| Compound | Space group | Method | Remark | Result |
|---|---|---|---|---|
| Ir(110) (Fm-3m)/LaP(100) (Fm-3m) interface, fit 2 | - | ML-r2SCAN+rVV10 with HSE06 band edges | this method failed a lab check | electron barrier -0.4 eV |
| a-In2O3–WO3–GeO2 (47.1 mol% In2O3, 30.9 mol% WO3, 22.1 mol% GeO2) | - | ML-r2SCAN+rVV10 | a learned potential made the glass | density 6.5 g/cm³ |
| InP13Se13 | Cmce | ML-r2SCAN+rVV10 | - | mean electron mass 1.5 electron masses |
| Zr3Rh5C2 | P4/mbm | ML-r²SCAN | - | plasma frequency 3.3 eV |